Estimates for ideal, clean interfaces

{"formula": "K2PdCl6 (100) with a Na2HgO2 (001) overlayer", "xc": "estimated r²SCAN+rVV10", "interfacial work of separation [J m⁻²]": 0.3}
{"formula": "Pnma Co2Si(101) on P-3m1 CaMg2Sb2(0001)", "xc": "estimated r²SCAN+rVV10", "remark": "this method failed a lab check: work of separation", "interfacial work of separation [J m⁻²]": 1.91}
{"formula": "C2/m CuAl(001) on F-43m TiCoSb(110)", "xc": "estimated r²SCAN+rVV10", "remark": "this method failed a lab check: work of separation", "interfacial work of separation [J m⁻²]": 2.53}
{"formula": "P63/mmc Sr(10-11) on P63/mmc ZrNi3(10-11)", "xc": "estimated r²SCAN+rVV10", "interfacial work of separation [J m⁻²]": 2.43}
{"formula": "Lu2Ti2O7 (110) with a Nb3Al2C (110) overlayer", "xc": "estimated r²SCAN+rVV10", "remark": "this method failed a lab check: work of separation", "interfacial work of separation [J m⁻²]": 1.84}
{"formula": "Na (110) bonded to Pd-terminated PdCoO2 (0001) (delafossite type)", "xc": "estimated r²SCAN+rVV10", "remark": "this method has passed no lab check, and failed one on pairs that react", "interfacial work of separation [J m⁻²]": 1.87}
{"formula": "Cmcm NiB(010) on Pm-3m ScPt3(100)", "xc": "estimated r²SCAN+rVV10", "interfacial work of separation [J m⁻²]": 3.41}
{"formula": "hexagonal NbN (10-10) with a NdSe (100) overlayer", "xc": "estimated r²SCAN+rVV10", "interfacial work of separation [J m⁻²]": 2.09}
{"formula": "TiGe2 (111) with a Mo5Ge3 (100) overlayer", "xc": "estimated r²SCAN+rVV10", "interfacial work of separation [J m⁻²]": 2.6}
{"formula": "P63/mmc Ti(0001) on Pm-3m LaMg(100)", "xc": "estimated r²SCAN+rVV10", "interfacial work of separation [J m⁻²]": 2.49}
{"formula": "cubic ZrO2 (111) with a Sb2Te3 (0001) overlayer", "xc": "estimated r²SCAN+rVV10", "interfacial work of separation [J m⁻²]": 0.31}
{"formula": "Fm-3m ErSb(100) on P63/mmc WS2(0001)", "xc": "estimated r²SCAN+rVV10", "remark": "this method failed a lab check: work of separation", "interfacial work of separation [J m⁻²]": 0.41}